Estimates, from a fitted model

For each compound: ML-estimated dielectric constant; ML-estimated forbidden gap [eV]
Co0.995In0.005O | 15, 2.95
Ca0.65Sr0.5In1.7Sn0.15O4 | 16, 3.91
PbSn₀.₅₃Ti₀.₄₇O₃ | 800, 3.21
La₃NdO₁₀Sr₄ | 25, 4.93
BaHBrO | 9, 5.83
CuMnCl₆ | 6.9, 1.38
Sr4GdB3O10 | 11, 5.82
SrNd₂ZnO₅ | 22, 4.52
CdSeO4 | 8, 4.09
In₂PtS₄ | 14, 1.52
HgY2S4 | 15, 1.96
CsHf₁.₁₅W₀.₈₅O₆ | 21, 3.53
Al0.88B0.12N | 10, 5.83
MnZnN2O5 | 7.2, 3.10
LiSiHO₃ | 5.4, 7.76
CuZr(SiO₃)₃ | 7.1, 3.77
KH₂O | 6.1, 6.21
Gd₆BaTiGe₃O₁₈ | 18, 4.01
Sr₀.₈Be₀.₂O | 13, 5.23
rhombohedral Tl₃SbSe₃ (R3m) | 34, 1.27
Ca₃LaNb₃S₁₂ | 23, 1.68
Yb3Te3As | 18, 0.77
CCo0.6Ni0.4O3 | 7.3, 3.80
BrCl3 | 3.7, 2.70